Estimated by a model fitted to DFT

Compound  Space group  Case  Functional  Migration barrier [eV]
rutile GeO2  P42/mnm  Fe_i diffusion, q=0  ML-predicted r2SCAN  0.42
β-Ga2O3  C2/m  diffusion of the Si_O-V_O complex, q=+2  estimated r2SCAN  2.46